ML estimates.

Q: What does ML-DD-RSH-CAM give for Ge on As's site in LaAs2 (space group P21/c) (remark: further charges may be stable)?
A: The E(-1/0) - E_VBM is 0.10 eV.

Q: What does ML-r2SCAN+U give for BiFe₃O₆ (space group C2/c)?
A: The shear modulus μ is 50 GPa.

Q: What does ML-r2SCAN+rVV10 give for monolayer BiOI in contact with Sb(0001)?
A: The unrelaxed work of separation W_sep is 0.23 J m⁻².

Task: estimate the ML-r2SCAN with HSE06 band edges result for HfGe on β-Ga2O3(100) (remark: this method failed a lab check).
Answer: Schottky barrier height for electrons 0.12 eV

Task: estimate the ML-DFT (r2SCAN) result for non-crystalline aluminum titanium silicon oxide (Ti/(Al+Ti+Si) = 0.35, Si/(Al+Ti+Si) = 0.24) (remark: a learned potential made the glass).
Answer: predicted electronic band gap taking tail states into account 3.04 eV

Q: What does an ML model of a dielectric-dependent hybrid + spin-orbit coupling give for the Y₀.₅Bi₀.₅Al₀.₂₅In₀.₇₅O₃/CaHf₀.₇₅Ge₀.₂₅O₃ interface, strained to K₀.₅Na₀.₅NbO₃ (001) (remark: this method failed a lab check)?
A: The Ec(CaHf₀.₇₅Ge₀.₂₅O₃) - Ec(Y₀.₅Bi₀.₅Al₀.₂₅In₀.₇₅O₃) is 1.20 eV.

Q: What does ML-DFT (r2SCAN) give for the (131) Co₄Ni₈Pt surface (space group C2/m)?
A: The surface formation energy is 2.10 J m⁻².

Task: estimate the ML-RPBE result for the (0001) BaHgBi surface (space group P3m1).
Answer: ΔE_O (RPBE) 0.06 eV